According to ML-r2SCAN, orthorhombic In₃Hf (Pmm2) has a worst-axis resistivity scaling figure of merit ρ_0 × λ of 19.6 ×10⁻¹⁶ Ω m².

At the ML-r2SCAN level, rhombohedral Ti₂Ru₃Ge₂ (R3m) shows a worst-axis resistivity scaling figure of merit ρ_0 × λ of 61 ×10⁻¹⁶ Ω m².

According to ML-r2SCAN, tetragonal CaCu₂SbAs (P4/nmm) has a worst-axis resistivity scaling figure of merit ρ_0 × λ of 77 ×10⁻¹⁶ Ω m².

At the ML-r2SCAN level, tetragonal La₄InAg (P4/mmm) shows a worst-axis resistivity scaling figure of merit ρ_0 × λ of 43.5 ×10⁻¹⁶ Ω m².

According to ML-r2SCAN, tetragonal Cr₃Fe₅B₂ (P4/mbm) has a worst-axis resistivity scaling figure of merit ρ_0 × λ of 30.3 ×10⁻¹⁶ Ω m².

According to ML-r²SCAN+rVV10, hexagonal La₆Ir₂OS₃ (P6₃22) has a worst-axis resistivity scaling figure of merit ρ_0 × λ of 58 ×10⁻¹⁶ Ω m².

According to ML-r2SCAN, tetragonal Mg₂Co₅SnP₂ (P4/mbm) has a worst-axis resistivity scaling figure of merit ρ_0 × λ of 42.4 ×10⁻¹⁶ Ω m².

At the ML-r2SCAN level, orthorhombic Al₇CuPd₇Rh₃ (Pmmm) shows a worst-axis resistivity scaling figure of merit ρ_0 × λ of 20.9 ×10⁻¹⁶ Ω m².

According to ML-r2SCAN, monoclinic Ta₃WMoAs₄ (Cm) has a worst-axis resistivity scaling figure of merit ρ_0 × λ of 38.2 ×10⁻¹⁶ Ω m².

At the ML-r²SCAN+rVV10 level, monoclinic Sc₆AuTe₅ (C2/m) shows a worst-axis resistivity scaling figure of merit ρ_0 × λ of 52 ×10⁻¹⁶ Ω m².

At the ML-r2SCAN level, tetragonal La₄Ag₃ (I4/mmm) shows a worst-axis resistivity scaling figure of merit ρ_0 × λ of 35.2 ×10⁻¹⁶ Ω m².

According to ML-r2SCAN, Ga5Ag4Al (P4/mmm) has a worst-axis resistivity scaling figure of merit ρ_0 × λ of 14.2 ×10⁻¹⁶ Ω m².

At the ML-r2SCAN level, Ho2Te (Pnma) shows a worst-axis resistivity scaling figure of merit ρ_0 × λ of 47.8 ×10⁻¹⁶ Ω m².

According to ML-r2SCAN, tetragonal V₄Fe₅Ag (P4/mmm) has a worst-axis resistivity scaling figure of merit ρ_0 × λ of 44.5 ×10⁻¹⁶ Ω m².

At the ML-r2SCAN level, orthorhombic ZrAgGaAl (Pmmm) shows a worst-axis resistivity scaling figure of merit ρ_0 × λ of 17.2 ×10⁻¹⁶ Ω m².

According to ML-r2SCAN, monoclinic Zr₆CoPdRh₂Se₈O₈ (P2/m) has a worst-axis resistivity scaling figure of merit ρ_0 × λ of 386 ×10⁻¹⁶ Ω m².

According to ML-r2SCAN, CaPuO2 (R-3m) has a worst-axis resistivity scaling figure of merit ρ_0 × λ of 132 ×10⁻¹⁶ Ω m².

According to ML-r2SCAN, tetragonal KNi₂Se₂ (I4/mmm) has a worst-axis resistivity scaling figure of merit ρ_0 × λ of 127 ×10⁻¹⁶ Ω m².

According to ML-r2SCAN, rhombohedral SrIr₂AuGa₄ (R3̄m) has a worst-axis resistivity scaling figure of merit ρ_0 × λ of 53 ×10⁻¹⁶ Ω m².

According to ML-r2SCAN, hexagonal YbIrAl (P6̄2m) has a worst-axis resistivity scaling figure of merit ρ_0 × λ of 24.4 ×10⁻¹⁶ Ω m².

At the ML-r2SCAN level, NdGa2 (P6/mmm) shows a worst-axis resistivity scaling figure of merit ρ_0 × λ of 19.0 ×10⁻¹⁶ Ω m².

At the ML-r2SCAN level, Ca3Dy3Ta2AlIr6 (P3m1) shows a worst-axis resistivity scaling figure of merit ρ_0 × λ of 36.5 ×10⁻¹⁶ Ω m².

At the ML-r2SCAN level, tetragonal V₄SbSe₈ (I4̄m2) shows a worst-axis resistivity scaling figure of merit ρ_0 × λ of 135 ×10⁻¹⁶ Ω m².

According to ML-r²SCAN+rVV10, rhombohedral Pt₂CuAs (R3m) has a worst-axis resistivity scaling figure of merit ρ_0 × λ of 13.8 ×10⁻¹⁶ Ω m².